Output of a DFT surrogate (not first-principles results)

AlZnF5 (C2/c, No. 15) by ML-r2SCAN -> predicted bandgap 6.07 eV
Hf6OsPt (Pm-3, No. 200) by ML-r2SCAN -> predicted bandgap 0.00 eV
Ag8GeS6 (P2, No. 3) by ML-r2SCAN -> predicted bandgap 0.77 eV
Ba4Ga5GeO7 (I-43m, No. 217) by ML-r2SCAN+rVV10 -> predicted bandgap 0.00 eV